olivine-type LiScSiO4 (010), from the bulk band edges; ML-DFT-HSE06; electron affinity χ 1.33 eV